| Compound | Symmetry | Theory | Remark | Result |
|---|---|---|---|---|
| rhombohedral Ba₂BiSbO₆ (101̄4) on a cubic Ge (111) substrate | - | ML-r2SCAN+rVV10 | this method failed a lab check | ideal work of separation (W_sep) 1.45 J/m^2 |
| a-Zr₀.₆Lu₀.₄O₁.₈/4H-SiC interface | - | ML-r2SCAN with hybrid band edges | a learned potential made the glass; this method failed a lab check | electron tunneling barrier 0.37 eV |
| Ti₃WAs₆O₂₄ | R3, No. 146 | ML-r2SCAN+U+rVV10 | - | modulus of elasticity in shear 35.8 GPa |
| Fm-3m NaCl(100) on P4/mmm K2PtCl4(001) | - | ML-r2SCAN+rVV10 | this method failed a lab check | ideal work of separation (W_sep) 0.17 J/m^2 |